Calculated results with some random noise added

approximate HSE06 run on ferroelectric orthorhombic hafnium oxide, nearest-neighbor Zr_Hf–V_O pair finished: binding energy (> 0 is attractive) for (Zr_Hf-V_O)′′ formed from Zr_Hf^× + V_O′′ = 0.46 eV